# Learned estimates of DFT results for materials that may not exist (not simulated directly)

Calculations on LaPdAgSn2 (P4/nmm) with ML-r2SCAN yield a C11 of 130 GPa.